Machine-learning estimates, not calculations

Compound & Case & Method & Remark & +1/0 thermodynamic level below the CBM [eV] \\
\hline
polar orthorhombic HfO2 & Be in place of one Hf atom next to Fe in place of one Hf atom & ML-HSE06 & shallow levels aren't counted & 5.21 \\